| formula | symmetry | system | theory | remark | result |
|---|---|---|---|---|---|
| iridium in platinum at 900 K | - | - | ML-r2SCAN | - | grain boundary segregation free energy 0.05 eV |
| Pa3PuO8 | Pm-3m | - | ML-r2SCAN | - | Drude plasma frequency 0.97 eV |
| NaSbP | P21/c | - | ML-HSE06 | - | predicted electronic band gap 0.99 eV |
| Sr6CdHf(BS3)6 | R-3 | - | ML-r2SCANh | - | electronic contribution to the dielectric constant 4.76 |
| Y2AgAl | P4/mmm | - | ML-r2SCAN | - | bulk modulus K 69 GPa |
| YRh3Ga2 | P63/mmc | (0001) surface | ML-r2SCAN | - | vacuum work function 3.69 eV |
| TaVTe2Co2Ge2 | P-4m2 | - | ML-r2SCAN | - | elastic shear modulus 33.2 GPa |
| Si3Te2O12 | P4mm | - | ML-HSE06 | - | electronic contribution to the dielectric constant 2.85 |
| Tb2CsTe | Cmcm | - | ML-HSE06 | 4f levels left out | predicted electronic band gap 0.00 eV |
| TaZnAl2 | P4/mmm | - | ML-r2SCAN | - | Drude plasma frequency 6.29 eV |
| BaMg2Zn5Se8 | Pm-3n | - | ML-r2SCAN | - | mh* 1.02 m_e |
| amorphous hafnium silicon yttrium oxynitride (Hf0.8Si0.12Y0.08O0.484N0.984) | - | - | ML-r2SCAN+rVV10 | a learned potential made the glass | formation energy -2.29 eV atom⁻¹ |
| ScIn7 | Fm-3m | - | ML-r2SCAN | - | formation energy from the elements -0.14 eV atom⁻¹ |
| VSi2/4H-SiC (000-1) | - | - | ML-r2SCAN with HSE06 band edges | this method failed a lab check | electron barrier height 1.56 eV |
| Ta3Sn6Sb2AsPb12O39 | C2 | temperature: 300 | ML-r2SCAN | - | κL (avg., isotopically pure, 300 K, r2SCAN-BTE) 0.99 W/mK |
| Rh | Fm-3m | dilute S solute | ML-r2SCAN | - | heat of solution with respect to the pure elemental solute 1.07 eV |